La2Y3Te4F2 (space group P-3m1) by ML-r2SCAN+rVV10 => K_0 65 GPa
Mg2Pt9Au (space group P4/mmm) by ML-r2SCAN meta-GGA => K_0 220 GPa